Estimates, from a fitted model

# ML-estimated band gap [eV]; ML-estimated dielectric constant ε_∞
BrCdO2Y is 3.9 4.0
GaN0.9999C0.0001 is 3.4 5.1
Ta2PdO6 (tantalum palladium oxide) is 2.1 5.6
Sn0.9Zn0.1S2 (tin zinc sulfide) is 2.1 6.7
orthorhombic La1.2Ti0.8N0.66O2.28 [#74] is 2.5 6.3
rhombohedral Ni0.25Cu0.75PdO3 (nickel copper palladium oxide) [#148] is 1.0 8
CaTb0.2La1.8S4 (calcium terbium lanthanum sulfide) is 2.7 6.6
Mn5O24S6Sn is 4.6 2.7
orthorhombic Na2Ni3S4 (sodium nickel sulfide) [#70] is 0.9 7.2
Ti3O7 (titanium oxide) is 3.0 6.1
Tl3AsTe0.1Se2.9 is 1.3 10
Li4MoO14S3 is 3.6 2.6
Nd2Ca1.92B0.08Se2O3 is 3.0 5.0
Cl2Te is 2.3 5.0
hexagonal K6SrTe4 (potassium strontium telluride) [#186] is 2.8 3.8
rhombohedral ordered BaS0.5Se0.5 [#166] is 3.5 4.6